None of the values below was calculated or measured; each is a machine-learned estimate of what the named method would yield. Some random noise has been added.

For reference, the surrogate HSE06 pair binding energy (neutral charge states, negative if unbound) for interstitial Zr adjacent to Mn occupying one Ga site in GaP is 2.00 eV.
For reference, the surrogate HSE06 binding energy (cost of moving the two defects far apart, all species neutral) for the nearest-neighbour pair of a single Ge atom replacing Sn and one S atom in an interstitial position in SnO (P4/nmm) is 0.4 eV.
The binding energy (separated minus paired, all defects neutral) for interstitial vanadium and a single Pd interstitial side by side in fluorite CaF2, according to surrogate HSE06, is about 0.8 eV.
At the surrogate HSE06 level, the pair binding strength (energy by which the neutral pair lies below its separate neutral constituents) for a complex of an extra Ti atom on the monolayer and substitutional Fe on the W site at nearest-neighbour separation in monolayer WSe2 is 3.7 eV.
Applied to one W atom in an interstitial position directly beside Mg on the Zr sublattice in ZrSiO4 (I41/amd), surrogate HSE06 gives the neutral-pair binding energy (positive when the pair is more stable than its separate neutral parts) as 7.3 eV.
Surrogate HSE06 pair binding energy (neutral charge states, negative if unbound) for an interstitial Ni atom paired with a single Bi atom replacing Ga at nearest-neighbour distance in zinc-blende GaAs: 0.7 eV.
Within the surrogate HSE06 approximation, the neutral-pair binding energy (positive when the pair is more stable than its separate neutral parts) for a pair of adjacent defects in TiO2 (P42/mnm) comprising Fe substituting for Ti and the Na interstitial takes the value 3.1 eV.
This section concerns the Zn_In substitutional defect and N at an interstitial site in adjacent positions in the zinc-blende InP lattice, whose binding energy (cost of moving the two defects far apart, all species neutral) in surrogate HSE06 is 0.9 eV.
For reference, the surrogate HSE06 pairing energy (isolated neutral defects minus neutral pair, positive if bound) for an extra vanadium atom between lattice sites adjacent to Cd on the Al sublattice in AlAs (F-43m) is 2.4 eV.
In surrogate HSE06, the neutral binding energy (referenced to the two isolated neutral defects, positive if pairing is favoured) associated with the C-on-O substitution in the first coordination shell of the Fe_i defect in Si2N2O is 5.07 eV.
For a system consisting of a pair of adjacent defects in bulk 2H-WSe2 comprising the O_i defect and a vacancy on the Se sublattice, the surrogate HSE06 binding energy (separated minus paired, all defects neutral) is 3.6 eV.
